A fitted model's guesses for materials that may not exist (not first-principles results).

Rh2Si3Bi (P1, triclinic) / ML-DFT-r2SCAN / K0: 135 GPa